Estimates, from a fitted model

ML-estimated average volume per atom [Å³/atom]
BaCo2: 20.5
Hf4TiH6O4: 9.29
ErTa7B3: 15.17
TaIrP: 14.29
Na1.8K0.2ZrHF7: 13.03
Ti6Tl5AgO27: 13.46
Hf2Pd21B6: 13.09
Zr2N3: 10.98
GaClO4: 14.46
EuIn2BiO6: 13.68
Yb21Si25: 20.7
BaCeTe4: 35.3
K2MnGe3O9 (space group P-3c1): 14.05
Ta2H8I6Br8O5: 23.7
Sr2KBeB3O8: 12.42
CuP13: 20.6
AgW2.25Se0.75O8: 13.54
Cs2Mg3Cr4PtO12: 13.31
CsPb0.98K0.02F2.9: 22.1
Li2V3Bi4O12: 12.82
TlCuMo3O9: 13.07
PtYb2: 26.1
SrHfGeO5: 13.84
La2Ga9Pt3: 18.63